Surrogate-model predictions for real and hypothetical materials.

We ran ML-r2SCAN+rVV10 on ML PdSe2 supported on NbSe2 and found that its unrelaxed separation energy per unit area is 0.3 J/m². We ran ML-r2SCAN+rVV10 on ML MoTe2 supported on ZrTe2 and found that its unrelaxed separation energy per unit area is 0.3 J/m². We ran ML-r2SCAN+rVV10 on monolayer h-BN on VSe2 and found that its unrelaxed separation energy per unit area is 0.3 J/m². We ran ML-r2SCAN+rVV10 on ML MoS2 supported on Sb (0001) and found that its unrelaxed separation energy per unit area is 0.3 J/m². We ran ML-r2SCAN+rVV10 on ML HfSe2 supported on IrTe2 and found that its unrelaxed separation energy per unit area is 0.3 J/m². When monolayer SnSe on Ga(010) is calculated with ML-r2SCAN+rVV10, the unrelaxed separation energy per unit area is 1.0 J/m². We ran ML-r2SCAN+rVV10 on ML MoSe2 supported on Fe (110) and found that its unrelaxed separation energy per unit area is 1.4 J/m². We ran ML-r2SCAN+rVV10 on monolayer ZrS2 on Pt3Sn(111) and found that its unrelaxed separation energy per unit area is 1.1 J/m². When ML PdS2 supported on Au (110) is calculated with ML-r2SCAN+rVV10, the unrelaxed separation energy per unit area is 0.8 J/m². We ran ML-r2SCAN+rVV10 on monolayer GaTe on In(001) and found that its unrelaxed separation energy per unit area is 0.3 J/m². We ran ML-r2SCAN+rVV10 on ML SnSe2 supported on Rh (110) and found that its unrelaxed separation energy per unit area is 4.8 J/m². We ran ML-r2SCAN+rVV10 on ML ZrNCl supported on Ag (100) and found that its unrelaxed separation energy per unit area is 0.4 J/m². When ML InSe supported on TiN (100) is calculated with ML-r2SCAN+rVV10, the unrelaxed separation energy per unit area is 0.6 J/m². When monolayer MoSe2 on Ti3C2Cl2 is calculated with ML-r2SCAN+rVV10, the unrelaxed separation energy per unit area is 0.3 J/m². When monolayer PdS2 on graphite is calculated with ML-r2SCAN+rVV10, the unrelaxed separation energy per unit area is 0.3 J/m². We ran ML-r2SCAN+rVV10 on ML GeSe supported on Os (10-10) and found that its unrelaxed separation energy per unit area is 3.7 J/m². When monolayer BiOCl on Rh(100) is calculated with ML-r2SCAN+rVV10, the unrelaxed separation energy per unit area is 0.8 J/m². We ran ML-r2SCAN+rVV10 on monolayer SnS2 on Ru(11-20) and found that its unrelaxed separation energy per unit area is 7.4 J/m². When ML PtTe2 supported on ZrSiSe is calculated with ML-r2SCAN+rVV10, the unrelaxed separation energy per unit area is 0.3 J/m². When ML TiS3 supported on TaN (110) is calculated with ML-r2SCAN+rVV10, the unrelaxed separation energy per unit area is 4.9 J/m². We ran ML-r2SCAN+rVV10 on monolayer SnSe2 on Sb(01-12) and found that its unrelaxed separation energy per unit area is 0.4 J/m². We ran ML-r2SCAN+rVV10 on ML WSi2N4 supported on Ni (100) and found that its unrelaxed separation energy per unit area is 0.8 J/m². When monolayer SnS2 on PtTe is calculated with ML-r2SCAN+rVV10, the unrelaxed separation energy per unit area is 0.3 J/m². When ML HfSe2 supported on Zn (0001) is calculated with ML-r2SCAN+rVV10, the unrelaxed separation energy per unit area is 0.5 J/m². We ran ML-r2SCAN+rVV10 on ML SnS supported on HfTe2 and found that its unrelaxed separation energy per unit area is 0.3 J/m². When ML PbI2 supported on NbS2 is calculated with ML-r2SCAN+rVV10, the unrelaxed separation energy per unit area is 0.2 J/m². We ran ML-r2SCAN+rVV10 on monolayer Sb2Te3 on Ga(010) and found that its unrelaxed separation energy per unit area is 0.8 J/m². We ran ML-r2SCAN+rVV10 on ML InSe supported on In (101) and found that its unrelaxed separation energy per unit area is 0.4 J/m². We ran ML-r2SCAN+rVV10 on monolayer PdS2 on NiSi2(111) and found that its unrelaxed separation energy per unit area is 1.1 J/m². When monolayer Sb2Te3 on NiAl(110) is calculated with ML-r2SCAN+rVV10, the unrelaxed separation energy per unit area is 1.0 J/m². When ML WS2 supported on Ag (111) is calculated with ML-r2SCAN+rVV10, the unrelaxed separation energy per unit area is 0.6 J/m². We ran ML-r2SCAN+rVV10 on ML WSe2 supported on Sc (10-10) and found that its unrelaxed separation energy per unit area is 2.0 J/m².